Surrogate-model predictions

cubic thallium hexachloroplatinate (111) on top of hexagonal potassium antimonide (10-10); surrogate r2SCAN+rVV10; separation work 0.62 J m⁻²
orthorhombic Pd2B(110) on top of tetragonal copper zinc germanium selenide (101); surrogate r2SCAN+rVV10 (remark: this method failed a lab check: work of separation); separation work 1.43 J m⁻²
La(001) on La2SiO5(−101) (X1 oxyorthosilicate structure); surrogate r2SCAN+rVV10 (remark: this method failed a lab check: a work of adhesion's change between two substrates); ideal work of separation (W_sep) 1.08 J m⁻²
orthorhombic V3B4(001) on top of cubic Pd3Sn(110); surrogate r2SCAN+rVV10; separation work 4.37 J m⁻²
orthorhombic RbO(001) on top of rock-salt lithium iodide (100); surrogate r2SCAN+rVV10; separation work 0.24 J m⁻²
rhombohedral Zr3O(0001) on top of trigonal silica(10-10); surrogate r2SCAN+rVV10 (remark: this method failed a lab check: work of separation); separation work 3.78 J m⁻²
hexagonal titanium(0001) on top of fcc nickel(110); surrogate r2SCAN+rVV10; separation work 5.82 J m⁻²
cubic lanthanum tristannide (110) on top of B2 PrMg(110); surrogate r2SCAN+rVV10; separation work 1.87 J m⁻²
Pnma Nd2S3(101) on R-3m Sr2NI(10-14); surrogate r2SCAN+rVV10; separation work 0.95 J m⁻²
Im-3m Mo(110) on Pnna BiNbO4(010); surrogate r2SCAN+rVV10 (remark: this method failed a lab check: work of separation); separation work 1.51 J m⁻²
CuAu(101) in contact with hafnium oxide (001) (tetragonal zirconia structure); surrogate r2SCAN+rVV10 (remark: this method failed a lab check: a work of adhesion's change between two substrates); ideal work of separation (W_sep) 0.85 J m⁻²
D03 LaMg3(111) on top of orthorhombic thallium fluoride (001); surrogate r2SCAN+rVV10 (remark: this method failed a lab check: work of separation); separation work 1.64 J m⁻²
bcc tungsten(110) on top of A15 Nb3Te(111); surrogate r2SCAN+rVV10; separation work 4.25 J m⁻²
hexagonal ruthenium(10-10) on top of cubic LaPd3(100); surrogate r2SCAN+rVV10; separation work 3.71 J m⁻²
P-3m1 Ni2In3(0001) on P63mc ZnS(0001)B; surrogate r2SCAN+rVV10 (remark: this method failed a lab check: work of separation); separation work 0.74 J m⁻²
hexagonal tungsten diboride (0001) on top of fcc cobalt(111); surrogate r2SCAN+rVV10; separation work 5.4 J m⁻²
orthorhombic barium carbonate (100) on top of monoclinic lanthanum disilicate (001); surrogate r2SCAN+rVV10; separation work 1.17 J m⁻²
Pnma PtSi(101) on P63/mmc VP(10-10); surrogate r2SCAN+rVV10; separation work 1.98 J m⁻²
rock-salt holmium monosulfide (100) on top of tetragonal barium calcium tungstate (001); surrogate r2SCAN+rVV10 (remark: this method failed a lab check: work of separation); separation work 1.3 J m⁻²
C2/m Ni3Sn4(100) on I4/mmm Ba2HfS4(001); surrogate r2SCAN+rVV10 (remark: this method failed a lab check: work of separation); separation work 1.38 J m⁻²
R-3m RbErO2(0001) on 4H SiC(10-10); surrogate r2SCAN+rVV10; separation work 0.53 J m⁻²
R-3m LiPb(01-12) on Pnma Pt2Ge3(100); surrogate r2SCAN+rVV10; separation work 1.72 J m⁻²
hexagonal Ta4AlC3(0001) on top of cubic zinc selenide (111)A; surrogate r2SCAN+rVV10 (remark: this method failed a lab check: work of separation); separation work 2.11 J m⁻²
Im-3m K(110) on Fm-3m ThP(100); surrogate r2SCAN+rVV10; separation work 0.51 J m⁻²
tetragonal iron palladium (101) on top of fcc copper(110); surrogate r2SCAN+rVV10; separation work 3.14 J m⁻²
P63/mcm Hf5Si3(10-10) on I-42d CuGaSe2(110); surrogate r2SCAN+rVV10 (remark: this method failed a lab check: work of separation); separation work 2.59 J m⁻²
tetragonal Ti4O5(101) on top of cubic gallium phosphide (111)B; surrogate r2SCAN+rVV10 (remark: this method failed a lab check: work of separation); separation work 2.87 J m⁻²
Cmcm YSi(010) on Pnma Ru4Si3(001); surrogate r2SCAN+rVV10; separation work 3.41 J m⁻²
monoclinic zirconium tritelluride (10-1) on top of hexagonal potassium antimonide (10-10); surrogate r2SCAN+rVV10 (remark: this method failed a lab check: work of separation); separation work 0.63 J m⁻²
hcp thallium(0001) on top of cubic barium zirconate (100); surrogate r2SCAN+rVV10 (remark: this method failed a lab check: work of separation); separation work 0.61 J m⁻²
barium(110) in contact with Co-terminated cobalt monosilicide (111) (FeSi type); surrogate r2SCAN+rVV10 (remark: this method has passed no lab check, and failed one on pairs that react); ideal work of separation (W_sep) 2.2 J m⁻²
fcc aluminum(100) on top of cubic cadmium telluride (100); surrogate r2SCAN+rVV10 (remark: this method failed a lab check: work of separation); separation work 0.9 J m⁻²